A fitted model's guesses for materials that may not exist (not calculations)

compound & functional & interface energy [J/m²] \\
\hline
ErAu$_{2}$/4H-SiC(000$\bar{1}$) interface & ML-DFT-r2SCAN & 1.82 \\
TaC/diamond(110) interface & ML-DFT-r2SCAN & 4.62 \\
TiH$_{2}$/InAs(001) interface & ML-DFT-r2SCAN & 0.82 \\
ZrIr$_{2}$/6H-SiC(000$\bar{1}$) interface & ML-DFT-r2SCAN & 1.21 \\
Yb/AlAs(001) interface & ML-DFT-r2SCAN & -1.69 \\
LaIr5 on ZnO(0001) & ML-DFT-r2SCAN & -1.93 \\
CaGe/Ge(111) interface & ML-DFT-r2SCAN & 0.53 \\
Sr/GaN(0001) interface & ML-DFT-r2SCAN & 0.61 \\